Estimated by a model fitted to DFT

[estimated HSE] diamond (C), substitutional Mg dopant complexed with an interstitial vanadium atom: E_bind (p-type limit, EF = Ev, energy cost of separating the pair) = 2.59 eV
[surrogate HSE06] B4 ZnO, complex of substitutional silver on the zinc sublattice and a beryllium atom at an interstitial site: binding energy (positive if they attract) (Fermi level at the valence band's top) = 0.32 eV
[ML-estimated HSE06] diamond cubic Si (Fd-3m, No. 227), pair made of a substitutional Pd atom and an interstitial vanadium atom: binding energy (positive if they attract) (Pd_Si(-1) + vanadium_i(0) → Pd_Si–vanadium_i(-1)) = 1.51 eV
[surrogate HSE06] HfZrO4 (Pc), W on Zr's site next to interstitial Cu, an ordered alloy (remark: shallow levels aren't counted): ε(-1/-2) referenced to the valence band edge = 4.78 eV
[surrogate HSE06] tetragonal SrTiO3, K at a site normally held by Ti with substitutional Si on the Sr site as its nearest neighbour (remark: shallow levels aren't counted): transition level above valence band (0/-1) = 1.36 eV
[surrogate HSE06] wurtzite GaN (P63mc), V_Ga-V_Ga complex: association energy for v_Ga(-2) + v_Ga(-2) → v_Ga–v_Ga(-4) = -0.75 eV
[estimated r2SCAN] GaAs (F-43m), interstitially diffusing O in the 0 charge state, zinc-blende: migration enthalpy = 1.92 eV
[ML-r2SCAN] ZrSiO4 (I41/amd), migration of interstitial Zn, zircon-type, charge 0: migration barrier = 0.14 eV
[ML-HSE06] wurtzite AlN (P63mc), Ti on the Al site next to a K_i interstitial (remark: shallow levels aren't counted): +1/0 thermodynamic level (from VBM) = 4.14 eV
[surrogate HSE06] β-Si3N4, Ag on Si's site next to Y on Si's site: complex binding energy, Ag_Si(0) + Y_Si(-1) → Ag_Si–Y_Si(-1) = 0.64 eV
[estimated HSE06] 4H-SiC, substitutional Ba impurity at the C site neighboring a substitutional vanadium impurity at the Si site (remark: shallow levels aren't counted): (3+/2+) thermodynamic transition level above the valence band edge = 0.33 eV
[ML-predicted HSE06] bulk 2H-WS2, F_S-Ta_W pair: defect-pair binding energy for F_S(0) + Ta_W(-1) → F_S–Ta_W(-1) = 0.43 eV
[ML-HSE06] rhombohedral LaAlO3, S_O-Ta_La complex: energy released by the reaction S_O(0) + Ta_La(+2) → S_O–Ta_La(+2) = 0.56 eV
[surrogate HSE06] monoclinic HfO2, Re on Hf's site next to interstitial C: binding energy (Fermi level at the host's own trapped hole's level) = -2.45 eV
[ML-estimated r2SCAN] MgO, As_O-V_O pair with charge +1, rock-salt: diffusion barrier = 3.14 eV
[surrogate HSE06] α-Al2O3 (R-3c), complex of a C_Al substitution and a Li_Al substitution (remark: shallow levels aren't counted): +1/0 thermodynamic level (from VBM) = 1.21 eV
[estimated HSE06] alpha-quartz SiO2, Mg_Si-Cu_i pair: binding energy of the neutral pair = 7.02 eV
[ML-r2SCAN] HfSiO4, interstitial Sc atom, q = +3, zircon-type: migration barrier = 0.68 eV
[ML-estimated HSE06] bulk 2H-MoS2, Fe substituting for Mo and the N_S substitutional defect on neighbouring sites: binding energy in the neutral charge state = 0.08 eV
[ML-HSE06] bixbyite In2O3, complex of N in place of one O atom and Y in place of one In atom (remark: shallow levels aren't counted): distance of the +3/+2 level below the conduction band = 1.43 eV
[estimated HSE06] h-BN (P63/mmc), In at a site normally held by B directly beside H at an interstitial site: binding energy (attraction positive) for In_B(0) + H_i(+1) → In_B–H_i(+1) = 1.3 eV
[ML-predicted HSE06] InGaZnO4 (P2/m), Sn_Zn-V_In complex, an ordered alloy (remark: shallow levels aren't counted): +2/0 transition level relative to the CBM (downward) = 2.21 eV
[estimated HSE06] zinc-blende InP (F-43m), Be_In-C_P pair: binding energy when E_F lies at the conduction band's bottom = -0.63 eV
[ML-predicted HSE06] bixbyite Y2O3, nearest-neighbor pair of N substituting for O and Cl at an O site (remark: shallow levels aren't counted): transition level for 0/-1 relative to the VBM = 5.33 eV